Estimated by a model fitted to DFT

surrogate r2SCAN+rVV10 gives RbO(011) (Immm) covered by NiMnSb(110) (F-43m) (remark: this method failed a lab check: work of separation) an interfacial work of separation of 0.4 J/m2.